Surrogate-model predictions

According to ML-predicted DFT-HSE06, a boron substitutional on carbon complexed with a manganese interstitial defect (B_C–Mn_i) in 4H-silicon carbide has a binding energy (positive if bound) for n-type limit, E_F = E_c of 0.4 eV.
At the estimated DFT-HSE06 level, an iron substitutional on hafnium complexed with an indium substitutional on hafnium (Fe_Hf–In_Hf) in ferroelectric orthorhombic hafnium oxide shows a binding energy (positive if bound) for Fe_Hf^{+} + In_Hf^{-} → (Fe_Hf-In_Hf)^{0} of 0.3 eV.